1. ZrSnAu$_4$ (P4/mmm, no. 123): ML-r²SCAN electrical resistivity times electron MFP 18.5 ×10⁻¹⁶ Ω m²
2. Pr$_5$B$_2$C$_5$ (P4/ncc, no. 130): ML-r²SCAN electrical resistivity times electron MFP 42.8 ×10⁻¹⁶ Ω m²